a-Zn0.91Si0.09O1.09 | ML-r2SCAN+rVV10 (remark: a learned potential made the glass) | gravimetric density: 5.2 g cm⁻³
tetragonal YSi2 (yttrium silicide) in I4/mmm, tetragonal, (001) surface plane | ML-r²SCAN | vacuum work function: 4.7 eV
a-Ga4Se96 | ML-r2SCAN with HSE06's shift (remark: a learned potential made the glass; this method failed a lab check) | estimated Tauc band gap: 1.4 eV
Cd(0001)–monolayer GaSe interface | ML-r2SCAN+rVV10 | W_ad (unrelaxed): 0.3 J/m2
monoclinic PdSeO3 in C2/m, monoclinic, substitutional titanium impurity at the palladium site | ML-r2SCAN+rVV10 with HSE06 band edges (remark: further charges may be stable) | donor level (1+/0) above E_v: 1.4 eV
monoclinic ordered Zr2Al0.5In0.5Ni6 in Pm, monoclinic, (210) surface plane | ML-r²SCAN | vacuum work function: 4.3 eV
triclinic Al4InGa7Sb12 (aluminum indium gallium antimonide) in P-1, triclinic | ML-r2SCAN+rVV10 (remark: without LO-TO splitting) | maximum zone-center phonon frequency (no LO-TO splitting): 323 cm-1
a-Ge34Si53Te13 | an ML model of a learned potential | specific mass: 4.3 g cm⁻³
I4/mmm In(001)/P4_12_12 TeO2(101) interface | ML-r2SCAN+rVV10 with HSE06 band edges (remark: this method failed a lab check) | Schottky barrier to the conduction band: 1.3 eV
monoclinic RbAuH4 (rubidium gold hydride) in C2/c, monoclinic, (110) surface plane, from the bulk band edges | ML-r²SCAN | ionization potential: 5.4 eV
Nb3Ti on a-Al2O3, with 7 O/nm² at the interface | ML-r²SCAN (remark: a learned potential made the glass) | W_sep (unrelaxed): 2.2 J/m2
rhombohedral ZnSnO3 (zinc tin oxide) in R3c, rhombohedral, iodine in an interstitial position | an ML model of the study of a defect (r2SCAN, against HSE06's band edges) (remark: further charges may be stable) | E_form (mid-gap Fermi level, growth conditions favoring the defect): 6.2 eV
NdYSc2O6 in P42/nmc | ML-r²SCAN | bulk modulus B: 174 GPa
Cu3Au(111)/YPO4(100) interface | ML-r2SCAN+rVV10 with HSE06 band edges | Schottky barrier to the conduction band: 3.8 eV
a-Te0.39Si0.25Zr0.19Hf0.17O2 | ML-r2SCAN+rVV10 (remark: a learned potential made the glass) | gravimetric density: 5.2 g cm⁻³
tetragonal intermetallic LaAlZn in I4_1md, tetragonal, single Al ↔ Zn site swap, charge: 0 | ML-r²SCAN | antisite pair formation energy (nearby sites): -0.1 eV